Estimates, from a fitted model

Columns: ML-estimated θ_D [K]; ML-estimated formation enthalpy [eV atom⁻¹]; ML-estimated coefficient of thermal conductivity [W/(m K)]; ML-estimated volume modulus [GPa]
Ba2 Cu1 O3 | 330 -2.3 1.99 95
AuF | 110 -0.55 2.04 28.6
Al3 La2 Mo1 P24 Ru8 | 540 -0.70 6.4 167
C1 Sn1 Ta2 | 300 -0.45 30.8 205
Cd3 H4 Na2 O16 S4 | 350 -1.6 1.51 45.0
O7 Pb2 W2 | 220 -1.9 1.58 68
Fe17 N3 Pr2 | 370 -0.18 8.5 137
V0.94Ta0.06 | 350 -0.06 18.8 172
Nb0.39Ta0.61 | 250 -0.05 49.3 185
Ta0.96Zr0.04 | 260 -0.02 38.8 198
V0.23Nb0.77 | 270 -0.02 24.1 161
Al5 Pt2 Sc1 (I4/mmm) | 390 -0.9 22.2 138
Ni1 P3 Sn2 (F-43m) | 320 -0.23 17.8 91
Al2 Fe1 | 600 -0.30 9.2 134
Au1 In1 | 160 -0.25 63 80
In1 Pd2 S1 | 200 -0.58 12.8 102